Machine-learning estimates for possibly hypothetical materials:

Within ML-r2SCAN with HSE06 band edges, TiPt8 on ZnO(000-1) (remark: this method failed a lab check) is found to have a Schottky barrier height for electrons of 0.3 eV.
the Hf$_3$Si$_2$/Ga$_2$AsP (110) metal-semiconductor junction was studied in ML-r2SCAN with HSE06 band edges (remark: this method failed a lab check), where its Schottky barrier height for electrons equals 0.9 eV.
Within ML-r2SCAN with HSE06 band edges, Nb3Ir on AlGaN2(0001) (remark: this method failed a lab check) is found to have a Schottky barrier height for electrons of 1.2 eV.
Within ML-r2SCAN with HSE06 band edges, the ZrB$_{12}$/Si (001) metal-semiconductor junction, with Bi segregated at the interface (remark: this method failed a lab check) is found to have a Schottky barrier height for electrons of 0.3 eV.